Estimates for ideal, clean interfaces

{"compound": "P63/mmc Ru(0001) on Pm-3m YPt3(110)", "method": "ML-predicted r2SCAN+rVV10", "work of separation [J/m²]": 4.31}
{"compound": "Pa-3 MgSe2(110) on Pm-3m Sr3BiN(110)", "method": "ML-predicted r2SCAN+rVV10", "work of separation [J/m²]": 1.38}
{"compound": "Cmc21 WP2(010) on C2/m As2Te3(100)", "method": "ML-predicted r2SCAN+rVV10", "remark": "this method failed a lab check: work of separation", "work of separation [J/m²]": 0.45}
{"compound": "hexagonal GaS(0001)/rhombohedral RbSmS2(0001) junction", "method": "ML-predicted r2SCAN+rVV10", "work of separation [J/m²]": 0.18}
{"compound": "rhombohedral Bi4Se3(0001)/tetragonal Sr2ZnN2(001) junction", "method": "ML-predicted r2SCAN+rVV10", "remark": "this method failed a lab check: work of separation", "work of separation [J/m²]": 0.65}
{"compound": "cubic RbBr(100)/cubic CaTe(100) junction", "method": "ML-predicted r2SCAN+rVV10", "work of separation [J/m²]": 0.21}
{"compound": "tetragonal MoO2(101)/orthorhombic LaBO3(011) junction", "method": "ML-predicted r2SCAN+rVV10", "remark": "this method failed a lab check: work of separation", "work of separation [J/m²]": 1.39}
{"compound": "interface between Y(0001) and Sc2O3(110) (bixbyite structure)", "method": "ML-predicted r2SCAN+rVV10", "remark": "this method failed a lab check: a work of adhesion's change between two substrates", "work of separation [J/m²]": 1.68}